According to ML-DFT-r2SCAN, MoSi2 on In2AsP(110) has an energy per unit interface area of 1.8 J m-2.
According to ML-r2SCAN+D3, non-crystalline Se₇₈Si₂₂ (remark: a learned potential made the glass) has a predicted E_gap (excl. tail states) of 2.0 eV.
According to ML-r2SCAN+rVV10, SrLa₂Te₄ in I-42d, #122 has a compression modulus of 47 GPa.
At the ML-r2SCAN+rVV10 with HSE06 band edges level, O on As's site in BaGe2As2 in P42mc (in the growth that favours it most) (remark: further charges may be stable) shows a formation energy with the Fermi level at midgap of 1.9 eV.
According to an ML model of a dielectric-dependent hybrid with spin–orbit coupling, a SrZrO₃/Y₀.₅Bi₀.₅Sc₀.₂₅Lu₀.₇₅O₃ heterostructure grown on SrZr₀.₂₅Sn₀.₇₅O₃(001) (remark: this method failed a lab check) has a conduction band step from SrZrO₃ to Y₀.₅Bi₀.₅Sc₀.₂₅Lu₀.₇₅O₃ of -0.2 eV.
At the ML-DFT-r2SCAN level, dilute-limit Ru incorporation in fcc Pd shows a heat of solution ΔH_sol from the pure element of 0.5 eV.
According to ML-DFT-r2SCAN, ThMg in Pm-3m, #221 has a bulk resistivity at room temperature of 37 μΩ·cm.
According to ML-r2SCAN+rVV10, bilayer ScO(OH)₂ (remark: this method failed a lab check) has a W_sep of 0.75 J m-2.
At the ML-r2SCAN+rVV10 with HSE06 band edges level, monolayer ZrSe2 on Ti2CCl2 (remark: this method failed a lab check) shows an n-type Schottky barrier height of 0.2 eV.
At the ML-DFT-PBEsol level, U3Cu3Sb4 in I-43d shows a compression modulus of 102 GPa.
At the ML-DFT-HSE06 level, CaCu₃Ni₄Ta₁₆O₄₈ in C2, #5 shows a predicted band-gap energy of 3.3 eV.
According to ML-DFT-r2SCAN, non-crystalline Si₀.₉₅Al₀.₀₅O₁.₁₁N₀.₅₇ (remark: a learned potential made the glass) has an ε(0) of 5.5.
At the ML-DFT-r2SCAN level, dilute-limit Ce incorporation in bcc Co shows a heat of solution ΔH_sol from the pure element of 2.2 eV.
At the ML-DFT-HSE06 level, Ca₁₂Zr₉Sc₆O₃₈ in P-3m1, #164 shows a predicted band-gap energy of 0.2 eV.
According to ML-r2SCAN with HSE06 band edges, antisite S on the In sublattice (SIn) in Li₂In₂SiS₆ in Cc, #9 (in the growth that favours it most) (remark: further charges may be stable) has a formation energy with the Fermi level at midgap of 1.8 eV.
According to ML-DFT-HSE06, Ca₃ReO₆ in Pmma, #51 has a predicted band-gap energy of 1.2 eV.
At the ML-DFT-r2SCAN level, B₃Y in P4/mbm, #127 shows a compression modulus of 162 GPa.
At the ML-DFT-r2SCAN level, non-crystalline Al₂O₃-SiO₂-Y₂O₃ (molar ratio 69:23:8) (remark: a learned potential made the glass) shows an ε(0) of 9.
According to an ML model of a dielectric-dependent hybrid with spin–orbit coupling, β-Al0.5In0.25Ga1.25O3/β-Al1.5In0.25Ga0.25O3 on β-Ga2O3(010) (remark: this method failed a lab check) has a valence band step from β-Al₁.₅In₀.₂₅Ga₀.₂₅O₃ to β-Al₀.₅In₀.₂₅Ga₁.₂₅O₃ of 0.3 eV.
At the ML-r2SCAN+rVV10 level, AlTlS₃ in C2/c, #15 shows a formation energy per atom of -0.7 eV per atom.
According to ML-DFT-HSE06, PbHgS₂ in Fd-3m, #227 has an ε_∞ of 11.
At the ML-DFT-r2SCAN level, a film of Ni₃Fe on a-ZrO₂ (remark: a learned potential made the glass) shows a work of adhesion W_ad for rigid separation of 1.9 J m-2.
According to an ML model of a dielectric-dependent hybrid with spin–orbit coupling, β-In0.5Ga1.5O3/β-Al1.5Ga0.5O3 on β-Al0.25In0.5Ga1.25O3(001) (remark: this method failed a lab check) has a valence band step from β-Al₁.₅Ga₀.₅O₃ to β-In₀.₅Ga₁.₅O₃ of 0.3 eV.
According to ML-DFT-r2SCAN, non-crystalline In₂O₃–Ga₂O₃–PbO (37.4 mol% In₂O₃, 36.5 mol% Ga₂O₃, 26.1 mol% PbO) (remark: a learned potential made the glass) has an ε(0) of 15.